# Estimates from a network trained on simulations

Crystal & Symmetry & Functional & Drude plasma frequency [eV] \\
\hline
orthorhombic AlLa2Zn5 & Cmcm & ML-r²SCAN & 2.78 \\
tetragonal HfIr4Mg3 & P4/mmm & ML-r²SCAN & 6.30 \\
orthorhombic Bi2LaSn2 & Cmcm & ML-r2SCAN+rVV10 & 4.74 \\
hexagonal Rh2RuY17Zn46 & P6_3mc & ML-r²SCAN & 2.03 \\
Sc2Au4GaAl3 & P-4m2 & ML-r²SCAN & 5.09 \\
Fe5RuIr6 & Immm & ML-r²SCAN & 3.05 \\
tetragonal AlCu3Y2Zn4 & P-4m2 & ML-r²SCAN & 5.78 \\
orthorhombic BeN2Sn2 & Pmc2_1 & ML-r2SCAN+rVV10 & 3.68 \\
Cl2Pd3Zn & Cmmm & ML-r²SCAN & 2.14 \\
Ca2Sc3 & P4/mbm & ML-r²SCAN & 1.77 \\
monoclinic CNb6P2 & C2/m & ML-r²SCAN & 3.68 \\
orthorhombic Ge5Pt3Y2 & Ibam & ML-r²SCAN & 2.98 \\
orthorhombic BiRh2Ru6V15 & C222_1 & ML-r²SCAN & 2.64 \\
orthorhombic BFeLaRh3 & Cmcm & ML-r²SCAN & 2.60 \\
monoclinic Au2Co6Nb9Ta3Zr4 & C2 & ML-r²SCAN & 2.04 \\
PtAu2In2Bi2 & C2/m & ML-r2SCAN+rVV10 & 5.28 \\
monoclinic CGaHfZr2 & C2/m & ML-r²SCAN & 3.28 \\
AuAsN2 & I-42d & ML-r²SCAN & 1.45 \\
SrAg2PdAu & Imm2 & ML-r²SCAN & 4.89 \\
Fe3Al4 & I4/mmm & ML-r²SCAN & 3.09 \\
hexagonal Bi2Mg6Rh6W & P6_3mc & ML-r²SCAN & 2.60 \\
filled beta-Mn-type Mo3NRh2 & - & ML-r²SCAN & 1.79 \\
monoclinic C2N6Sc4Se4Y9 & P2/m & ML-r²SCAN & 2.87 \\
tetragonal Al8Co4Sc & I4/mmm & ML-r²SCAN & 3.50 \\